Surrogate-model predictions

[ML-r2SCAN+rVV10] Im-3m V(100) on P63/mmc NiSb(10-11): work of separation = 3.9 J/m²